ML-r²SCAN+rVV10 with HSE06 band edges gives BaCu<sub>2</sub>O<sub>2</sub>(001) (I4<sub>1</sub>/amd) on an AlInP<sub>2</sub>(001) (P-4m2) [zincblende (100)] substrate a VBO (film − the substrate) of -0.37 eV.
ML-r²SCAN+rVV10 with HSE06 band edges predicts that AlInAs<sub>2</sub>(100) (P-4m2) [zincblende (110)] on a PbSe(110) (Fm-3m) substrate has a VBO (film − the substrate) of 0.08 eV.
ML-r²SCAN+rVV10 with HSE06 band edges gives GeSe(100) (Pnma) on a CdTe(110) (F-43m) substrate a VBO (film − the substrate) of 0.59 eV.
ML-r²SCAN+rVV10 with HSE06 band edges gives CdS(110) (F-43m) on an In<sub>4</sub>Sn<sub>3</sub>O<sub>12</sub>(001) (P-1) substrate a VBO (film − the substrate) of 1.53 eV.
ML-r²SCAN+rVV10 with HSE06 band edges predicts that GeSe(100) (Pnma) on a Ga<sub>2</sub>O<sub>3</sub>(100) (C2/m) substrate has a VBO (film − the substrate) of 2.93 eV.
ML-r²SCAN+rVV10 with HSE06 band edges gives LaAsTe(001) (Pnma) on a C(100) (Fd-3m) substrate a VBO (film − the substrate) of 0.92 eV.
ML-r²SCAN+rVV10 with HSE06 band edges predicts that FeSe<sub>2</sub>(101) (Pnnm) on a BaTiSi<sub>3</sub>O<sub>9</sub>(0001) (P-6c2) substrate has a VBO (film − the substrate) of 2.55 eV.
ML-r²SCAN+rVV10 with HSE06 band edges predicts that P-3m1 SrMg2Sb2(10-11) on Pmn21 Ag3PS4(100) has a VBO (film − the substrate) of 1.41 eV.
ML-r²SCAN+rVV10 with HSE06 band edges predicts that CaHBr(001) (P4/nmm) on a PbSe(100) (Fm-3m) substrate, fit 2 has a VBO (film − the substrate) of -2.89 eV.
ML-r²SCAN+rVV10 with HSE06 band edges gives MgGeO<sub>3</sub>(110) (C2/c) on a Lu<sub>2</sub>WO<sub>6</sub>(100) (P2/c) substrate a VBO (film − the substrate) of 0.21 eV.
ML-r²SCAN+rVV10 with HSE06 band edges gives NaCl(110) (Fm-3m) on a KErTe<sub>2</sub>(0001) (R-3m) substrate, fit 2 (remark: 4f levels left out) a VBO (film − the substrate) of -4.44 eV.
ML-r²SCAN+rVV10 with HSE06 band edges gives Cu<sub>3</sub>NbSe<sub>4</sub>(110) (P-43m) on an OsSb<sub>2</sub>(010) (Pnnm) substrate a VBO (film − the substrate) of -0.14 eV.
ML-r²SCAN+rVV10 with HSE06 band edges predicts that PtAs<sub>2</sub>(100) (Pa-3) on a SiO<sub>2</sub>(01-11) (P3<sub>2</sub>21) substrate has a VBO (film − the substrate) of 3.36 eV.
ML-r²SCAN+rVV10 with HSE06 band edges gives AlPO<sub>4</sub>(10-10) (P3<sub>1</sub>21) on a SrZn<sub>2</sub>P<sub>2</sub>(0001) (P-3m1) substrate, fit 2 a VBO (film − the substrate) of -5.72 eV.
ML-r²SCAN+rVV10 with HSE06 band edges predicts that PtF<sub>4</sub>(010) (Fdd2) on an InAs(110) (F-43m) substrate, fit 3 has a VBO (film − the substrate) of -1.83 eV.
ML-r²SCAN+rVV10 with HSE06 band edges predicts that BaMg<sub>2</sub>Bi<sub>2</sub>(0001) (P-3m1) on a CuInSe<sub>2</sub>(103) (I-42d) substrate has a VBO (film − the substrate) of 0.74 eV.